| Formula | Space group | Theory | Remark | Result |
|---|---|---|---|---|
| BeSi3 gate electrode on amorphous HfO2, with 2 O/nm² at the interface | - | ML-DFT-r2SCAN | a learned potential made the glass | unrelaxed work of separation 3.13 J/m² |
| K2MgNiF6 | P4/mmm, no. 123 | ML-r2SCAN+rVV10, averaged at 300 K | - | mean hole mass 12.8 mₑ |